Surrogate-model predictions

surrogate r2SCAN+rVV10 gives a film of HfTe2(0001) on Rh(110) a work of separation (WoS) of 1.6 J/m^2.

surrogate r2SCAN+rVV10 predicts that a film of CuPN2(101) on GeSe(100) has a work of separation (WoS) of 0.97 J/m^2.

surrogate r2SCAN+rVV10 gives a film of Cs2PtCl6(110) on ScAlO3(100) a work of separation (WoS) of 0.45 J/m^2.

surrogate r2SCAN+rVV10 gives a film of InP(111)B on hexagonal CdS(0001)B a work of separation (WoS) of 1.07 J/m^2.